# Output of a DFT surrogate

ML-DFT (PBEsol) run on trigonal La₁₂Ge₃Te₂As₄P₃ (space group P3̄m1) finished: bulk modulus K = 66 GPa
ML-DFT (r2SCAN) run on monoclinic YK₂O₄ (space group C2/c) finished: valence-band hole effective mass = 10 m_e
ML-hybrid DFT (HSE06) run on hexagonal Sr₃ScN₃ (space group P6₃/m) finished: predicted electronic band gap = 1.7 eV
ML-r2SCAN+rVV10 with HSE06 band edges run on CsHoZnTe3 (space group Cmcm), Ti on Ho's site, in the growth that favours it most (remark: further charges may be stable) finished: formation energy with the Fermi level at midgap = 0.5 eV
ML-r2SCAN with HSE06 band edges run on rhombohedral LaCuO₂ (space group R3̄m), F-on-O substitution (F_{O}), Δμ at the growth limit of lowest defect ΔHf (remark: further charges may be stable) finished: formation energy with the Fermi level at midgap = 1.9 eV
ML-RPBE run on cubic BiPtSe(100) surface (space group P2₁3) finished: E_ads of OOH (RPBE) = 4.0 eV
ML-r2SCAN+D3 run on non-crystalline SiNTeSe (atomic ratio Si:N:Te:Se = 42:23:17:18) (remark: a learned potential made the glass) finished: predicted bandgap without tail states = 1.8 eV
ML-DFT (PBEsol) run on La4Sn4Se7O7 (space group Fd-3m) (remark: without LO-TO splitting) finished: maximum zone-center phonon frequency (no LO-TO splitting) = 524 cm^-1